{"formula": "Mg2NF(001)/BST50(110) [perovskite (100)] heterointerface", "xc": "ML-r2SCAN+rVV10 with HSE06 band edges", "VBO (film relative to the substrate) [eV]": 1.2}